Machine-learning estimates, not calculations

Formula	Functional	Remark	Result
Bi(0001) on LiCl(110) (rock salt structure)	ML-predicted r²SCAN+rVV10	this method failed a lab check: a work of adhesion's change between two substrates	ideal work of separation (W_sep) 0.2 J/m^2
P63/mmc Zr3Al3C5(0001) on R-3m Sb(0001)	ML-predicted r²SCAN+rVV10	-	separation work 1.3 J/m^2
Ta2AlC(0001) (P63/mmc)/CaAl4O7(100) (C2/c)	ML-predicted r²SCAN+rVV10	this method failed a lab check: work of separation	separation work 2.1 J/m^2
NiO(100) (Fm-3m)/PrSF(001) (P4/nmm)	ML-predicted r²SCAN+rVV10	-	separation work 0.8 J/m^2